Task: estimate the ML-r²SCAN+rVV10 result for Ca4ZrAs4 in P42/nmc.
Answer: stiffness matrix element C44 20.2 GPa

Q: What does ML-r²SCAN give for CaMg2Au in Cmcm?
A: The stiffness matrix element C44 is 28.3 GPa.

Task: estimate the ML-r²SCAN result for Lu2Mn3Ga4Pd8C in P-6m2.
Answer: stiffness matrix element C44 47.1 GPa

Q: What does ML-r²SCAN give for YRu in P4/nmm?
A: The stiffness matrix element C44 is 34.1 GPa.

Task: estimate the ML-r²SCAN result for GeIrO4 in Cmmm.
Answer: stiffness matrix element C44 114.8 GPa

Task: estimate the ML-r²SCAN result for Mo4PPd5 in P4/mmm.
Answer: stiffness matrix element C44 110.4 GPa

Q: What does ML-r²SCAN give for LaRh3P in I4mm?
A: The stiffness matrix element C44 is 44.6 GPa.

Task: estimate the ML-r²SCAN result for Li5Y6Sc4As15 in R3m.
Answer: stiffness matrix element C44 39.3 GPa

Q: What does ML-r²SCAN give for DyFeB in P4/nmm?
A: The stiffness matrix element C44 is 33.8 GPa.

Task: estimate the ML-r²SCAN result for Sr8Ga16Pd3PtRh4 in Amm2.
Answer: stiffness matrix element C44 30.1 GPa

Task: estimate the ML-r²SCAN+rVV10 result for K3Ac2BiSe6 in C2/m.
Answer: stiffness matrix element C44 21.5 GPa

Q: What does ML-r²SCAN give for Y2CO5 in C2/c?
A: The stiffness matrix element C44 is 56.9 GPa.

Task: estimate the ML-r²SCAN+rVV10 result for C2H6N4AgO4P in C2/c.
Answer: stiffness matrix element C44 9.9 GPa

Task: estimate the ML-r²SCAN+U result for KMnF3 in P2221.
Answer: stiffness matrix element C44 25.7 GPa

Q: What does ML-r²SCAN give for TiZrTaN3 in P3m1?
A: The stiffness matrix element C44 is 185.6 GPa.

Q: What does ML-r²SCAN give for CuMnTe4 in P21/c?
A: The stiffness matrix element C44 is 28.6 GPa.

Task: estimate the ML-r²SCAN+rVV10 result for La2Ge2BiSbPd4 in P4/nmm.
Answer: stiffness matrix element C44 33.1 GPa

Task: estimate the ML-r²SCAN result for AgBiPd2F8 in I422.
Answer: stiffness matrix element C44 19.4 GPa

Task: estimate the ML-r²SCAN result for Sc3RuPt2 in P4/mmm.
Answer: stiffness matrix element C44 62.5 GPa

Q: What does ML-r²SCAN give for ordered Zr1.5Ti0.5Mn3Ga2 in R3m?
A: The stiffness matrix element C44 is 55.9 GPa.

Task: estimate the ML-r²SCAN+U and HSE06 result for CdMnGaO4 in P4122.
Answer: stiffness matrix element C44 82.7 GPa

Task: estimate the ML-r²SCAN+rVV10 result for Y4BiS2As in P2/m.
Answer: stiffness matrix element C44 71.2 GPa

Q: What does ML-r²SCAN give for Sr3ZrO6 in P21/c?
A: The stiffness matrix element C44 is 50.1 GPa.

Task: estimate the ML-r²SCAN+rVV10 result for Ag2Au3Se3 in C2.
Answer: stiffness matrix element C44 8.9 GPa